Predictions of a model fitted to DFT for known or invented materials

With ML-r²SCAN with hybrid band edges, we obtain for the B0.9Mg0.1O1.45/4H-SiC interface (remark: a learned potential made the glass; this method failed a lab check) a barrier height for electrons going from 4H-SiC to B0.9Mg0.1O1.45 of 3.31 eV.
Calculations on the Zr0.9Al0.1O1.19N0.51/InSb interface with ML-r²SCAN with hybrid band edges (remark: a learned potential made the glass; this method failed a lab check) yield a barrier height for electrons going from InSb to Zr0.9Al0.1O1.19N0.51 of 2.15 eV.
With ML-r²SCAN with hybrid band edges, we obtain for the La0.8Zr0.2O1.6/GaN interface (remark: a learned potential made the glass; this method failed a lab check) a barrier height for electrons going from GaN to La0.8Zr0.2O1.6 of 1.75 eV.
Calculations on the Y0.6Tm0.4O0.91N0.39/Si interface with ML-r²SCAN with hybrid band edges (remark: a learned potential made the glass; this method failed a lab check; 4f levels left out) yield a barrier height for electrons going from Si to Y0.6Tm0.4O0.91N0.39 of 1.11 eV.
With ML-r²SCAN with hybrid band edges, we obtain for the Tm0.7Ga0.3O1.5/GaN interface (remark: a learned potential made the glass; this method failed a lab check; 4f levels left out) a barrier height for electrons going from GaN to Tm0.7Ga0.3O1.5 of 1.16 eV.
Calculations on the Dy0.6In0.4O1.5/Si interface with ML-r²SCAN with hybrid band edges (remark: a learned potential made the glass; this method failed a lab check; 4f levels left out) yield a barrier height for electrons going from Si to Dy0.6In0.4O1.5 of 0.14 eV.
With ML-r²SCAN with hybrid band edges, we obtain for the GaO1.29N0.14/InGaAs2 interface (remark: a learned potential made the glass; this method failed a lab check) a barrier height for electrons going from InGaAs2 to Ga1O1.29N0.14 of 0.66 eV.
Calculations on the Sn0.6Zr0.4O1.4/Si interface with ML-r²SCAN with hybrid band edges (remark: a learned potential made the glass; this method failed a lab check) yield a barrier height for electrons going from Si to Sn0.6Zr0.4O1.4 of 0.06 eV.
Calculations on the Hf0.9Be0.1O1.9/GaN interface with ML-r²SCAN with hybrid band edges (remark: a learned potential made the glass; this method failed a lab check) yield a barrier height for electrons going from GaN to Hf0.9Be0.1O1.9 of 1.93 eV.
Calculations on the LuYO3/4H-SiC interface with ML-r²SCAN with hybrid band edges (remark: a learned potential made the glass; this method failed a lab check) yield a barrier height for electrons going from 4H-SiC to LuYO3 of -0.08 eV.
Calculations on the Al0.8Ca0.2S1.02N0.25/1L-MoS2 interface with ML-r²SCAN with hybrid band edges (remark: a learned potential made the glass; this method failed a lab check) yield a barrier height for electrons going from MoS2 to Al0.8Ca0.2S1.02N0.25 of 2.13 eV.
Calculations on the Hf0.7Ta0.3O2.15/GaAs interface with ML-r²SCAN with hybrid band edges (remark: a learned potential made the glass; this method failed a lab check) yield a barrier height for electrons going from GaAs to Hf0.7Ta0.3O2.15 of 1.72 eV.
Calculations on the BPO4/4H-SiC interface with ML-r²SCAN with hybrid band edges (remark: a learned potential made the glass; this method failed a lab check) yield a barrier height for electrons going from 4H-SiC to BPO4 of 4.55 eV.
With ML-r²SCAN with hybrid band edges, we obtain for the Er0.6B0.4O1.7/4H-SiC interface (remark: a learned potential made the glass; this method failed a lab check; 4f levels left out) a barrier height for electrons going from 4H-SiC to Er0.6B0.4O1.7 of 1.20 eV.
Calculations on the Tm2Zn2O5/GaN interface with ML-r²SCAN with hybrid band edges (remark: a learned potential made the glass; this method failed a lab check; 4f levels left out) yield a barrier height for electrons going from GaN to Tm2Zn2O5 of 0.37 eV.
With ML-r²SCAN with hybrid band edges, we obtain for the Y0.9La0.1O1.5/SiGe interface (remark: a learned potential made the glass; this method failed a lab check) a barrier height for electrons going from SiGe to Y0.9La0.1O1.5 of 1.95 eV.
Calculations on amorphous Zn0.9Zr0.1O1.1 on monolayer WS2 with ML-r²SCAN with hybrid band edges (remark: a learned potential made the glass; this method failed a lab check) yield a barrier height for electrons going from WS2 to Zn0.9Zr0.1O1.1 of 0.39 eV.
Calculations on the Hf0.8La0.2O1.38Sm0.35/Si interface with ML-r²SCAN with hybrid band edges (remark: a learned potential made the glass; this method failed a lab check; 4f levels left out) yield a barrier height for electrons going from Si to Hf0.8La0.2O1.38Sm0.35 of 1.53 eV.
With ML-r²SCAN with hybrid band edges, we obtain for the Hf0.5Sc0.5O1.5N0.17/GaN interface (remark: a learned potential made the glass; this method failed a lab check) a barrier height for electrons going from GaN to Hf0.5Sc0.5O1.5N0.17 of 1.53 eV.
Calculations on the B0.7Nb0.3O1.8/1L-WSe2 interface with ML-r²SCAN with hybrid band edges (remark: a learned potential made the glass; this method failed a lab check) yield a barrier height for electrons going from WSe2 to B0.7Nb0.3O1.8 of 0.26 eV.
Calculations on the Al2Mg2O5/InSb interface with ML-r²SCAN with hybrid band edges (remark: a learned potential made the glass; this method failed a lab check) yield a barrier height for electrons going from InSb to Al2Mg2O5 of 3.16 eV.
With ML-r²SCAN with hybrid band edges, we obtain for the Zr0.6Al0.4O1.8/1L-WS2 interface (remark: a learned potential made the glass; this method failed a lab check) a barrier height for electrons going from WS2 to Zr0.6Al0.4O1.8 of 1.64 eV.
With ML-r²SCAN with hybrid band edges, we obtain for the Tm0.7Ta0.3O1.8/4H-SiC interface (remark: a learned potential made the glass; this method failed a lab check; 4f levels left out) a barrier height for electrons going from 4H-SiC to Tm0.7Ta0.3O1.8 of 0.35 eV.
With ML-r²SCAN with hybrid band edges, we obtain for the Sc0.8Ba0.2O1.4/GaN interface (remark: a learned potential made the glass; this method failed a lab check) a barrier height for electrons going from GaN to Sc0.8Ba0.2O1.4 of 1.84 eV.